Neural-network predictions for possibly hypothetical materials (not simulated directly):

* spinel CuAl₅S₈, F_S: an ML model of the study of a defect (r2SCAN, against HSE06's band edges, with one trapped carrier's self-interaction removed) (remark: further charges may be stable) defect formation energy E_f (EF at midgap, most favorable chemical potentials) 1.08 eV
* Rb4ZrMo4O16 in C2/c, Y on Zr's site, in the growth that favours it most: ML-r2SCAN with HSE06 band edges (remark: further charges may be stable) formation energy (EF = Eg/2) 0.53 eV